Within ML-r²SCAN+rVV10 with HSE06 band edges, the VS2/single-layer ZrS3 contact (remark: this method failed a lab check) is found to have an n-type Schottky barrier of 0.95 eV.
Within ML-r²SCAN+rVV10 with HSE06 band edges, the graphite/single-layer MoSi2N4 contact (remark: this method failed a lab check) is found to have an n-type Schottky barrier of 0.98 eV.
the Cu(110)/single-layer PdSe2 contact was studied in ML-r²SCAN+rVV10 with HSE06 band edges (remark: this method failed a lab check), where its n-type Schottky barrier equals 0.87 eV.
Within ML-r²SCAN+rVV10 with HSE06 band edges, the Zn(10-10)/single-layer GaS contact (remark: this method failed a lab check) is found to have an n-type Schottky barrier of 0.74 eV.
the Cu(100)/single-layer InSe contact was studied in ML-r²SCAN+rVV10 with HSE06 band edges (remark: this method failed a lab check), where its n-type Schottky barrier equals 0.23 eV.
Within ML-r²SCAN+rVV10 with HSE06 band edges, the Ru(11-20)/single-layer MoSSe (S side down) contact (remark: this method failed a lab check) is found to have an n-type Schottky barrier of 0.85 eV.
Within ML-r²SCAN+rVV10 with HSE06 band edges, the Cu3Au(111)/single-layer WSSe (Se side down) contact (remark: this method failed a lab check) is found to have an n-type Schottky barrier of 0.91 eV.
Within ML-r²SCAN+rVV10 with HSE06 band edges, the TiN(100)/single-layer SnS2 contact (remark: this method failed a lab check) is found to have an n-type Schottky barrier of 0.13 eV.
the TiN(110)/single-layer ZrS3 contact was studied in ML-r²SCAN+rVV10 with HSE06 band edges (remark: this method failed a lab check), where its n-type Schottky barrier equals 0.20 eV.
the HfN(100)/single-layer MoSSe (S side down) contact was studied in ML-r²SCAN+rVV10 with HSE06 band edges (remark: this method failed a lab check), where its n-type Schottky barrier equals 0.36 eV.
the Ag(111)/single-layer WSSe (Se side down) contact was studied in ML-r²SCAN+rVV10 with HSE06 band edges (remark: this method failed a lab check), where its n-type Schottky barrier equals 0.70 eV.
Within ML-r²SCAN+rVV10 with HSE06 band edges, the Au(111)/single-layer WSSe (S side down) contact (remark: this method failed a lab check) is found to have an n-type Schottky barrier of 0.62 eV.
Within ML-r²SCAN+rVV10 with HSE06 band edges, monolayer GeS on Ni(100) (remark: this method failed a lab check) is found to have an n-type Schottky barrier of 0.88 eV.
the Rh(100)/single-layer PdSe2 contact was studied in ML-r²SCAN+rVV10 with HSE06 band edges (remark: this method failed a lab check), where its n-type Schottky barrier equals 0.97 eV.
monolayer BiOI on AuAl2(111) was studied in ML-r²SCAN+rVV10 with HSE06 band edges (remark: this method failed a lab check), where its n-type Schottky barrier equals -0.55 eV.
Within ML-r²SCAN+rVV10 with HSE06 band edges, the RuAl(110)/single-layer h-BN contact (remark: this method failed a lab check) is found to have an n-type Schottky barrier of 3.05 eV.
the Ru(0001)/single-layer ZrNCl contact was studied in ML-r²SCAN+rVV10 with HSE06 band edges (remark: this method failed a lab check), where its n-type Schottky barrier equals 0.10 eV.
Within ML-r²SCAN+rVV10 with HSE06 band edges, monolayer MoTe2 on Ti3C2Cl2 (remark: this method failed a lab check) is found to have an n-type Schottky barrier of 0.88 eV.
Within ML-r²SCAN+rVV10 with HSE06 band edges, monolayer PdSe2 on Re(10-10) (remark: this method failed a lab check) is found to have an n-type Schottky barrier of 1.26 eV.
the TiSe2/single-layer SnSe contact was studied in ML-r²SCAN+rVV10 with HSE06 band edges (remark: this method failed a lab check), where its n-type Schottky barrier equals 1.54 eV.
Within ML-r²SCAN+rVV10 with HSE06 band edges, the Pt(100)/single-layer GeSe contact (remark: this method failed a lab check) is found to have an n-type Schottky barrier of 0.82 eV.
the As(0001)/single-layer BiOBr contact was studied in ML-r²SCAN+rVV10 with HSE06 band edges (remark: this method failed a lab check), where its n-type Schottky barrier equals -0.14 eV.
the TiS2/single-layer WSSe (S side down) contact was studied in ML-r²SCAN+rVV10 with HSE06 band edges (remark: this method failed a lab check), where its n-type Schottky barrier equals 1.69 eV.
the Sb(01-12)/single-layer SnS contact was studied in ML-r²SCAN+rVV10 with HSE06 band edges (remark: this method failed a lab check), where its n-type Schottky barrier equals 1.06 eV.